Output of a DFT surrogate for known or invented materials

CuMnSe2O8 (No. 5) by ML-r²SCAN+U → effective mass of electrons 6 m_0
bilayer RaPSe3 by ML-r²SCAN+rVV10 (remark: this method failed a lab check) → ideal work of separation 0.26 J m⁻²
Ta3Sn deposited on Ga2AsP(001) by ML-r2SCAN → interfacial energy γ 0.6 J m⁻²
lanthanum aluminate (No. 119) by ML-r2SCAN (remark: without LO-TO splitting) → ω_max(Γ) 746 1/cm